formula & space group & case & functional & remark & result \\
\hline
hexagonal C$_{15}$H$_{12}$N$_2$O$_2$ & P-62m & - & ML-r2SCAN & - & formation energy -0.09 eV per atom \\
amorphous As17P32S51 & - & - & ML-r2SCAN with HSE06's shift & a learned potential made the glass; this method failed a lab check & estimated Tauc gap 2.15 eV \\
amorphous zinc tin tantalum oxide (Sn/(Zn+Sn+Ta) = 0.24, Ta/(Zn+Sn+Ta) = 0.11) & - & - & ML-r2SCAN+rVV10 & a learned potential made the glass & Young's modulus 106 GPa \\
rhombohedral Y-Al-In-Fe compound Y$_7$Al$_6$InFe$_2$ & R32 & - & ML-r2SCAN & - & resistivity at 300 K 119 μΩ cm \\
tetragonal Ni$_8$Zr$_2$Si (nickel zirconium silicide) & I4/mmm & - & ML-r2SCAN & - & formation energy -0.44 eV per atom \\
GaAs$_{0.9375}$P$_{0.0625}$/Ge interface on Al$_{0.4375}$Ga$_{0.5625}$As(001) & - & - & ML-HSE06 + SOC & this method failed a lab check & hole barrier from the first layer into the second -0.59 eV \\
tetragonal Mg$_5$Al$_2$Te$_4$Se$_4$ & I-4m2 & neutral vacant aluminum site, Al-rich & ML-r2SCAN+rVV10 & - & formation energy 3.92 eV \\
MoN deposited on AlN (10-10) & - & - & ML-r2SCAN & - & interface energy -1.71 J/m² \\